Compound, Symmetry, Method, Distance to the next conduction band of its spin [eV]
VIn₂ZnO₆, P1, ML-r2SCAN+U, 0.21